| Compound | Symmetry | Functional | Formation energy from the elements [eV atom⁻¹] |
|---|---|---|---|
| Mg₆B₅Mo₂₁N | C2/m | ML-r2SCAN | -0.14 |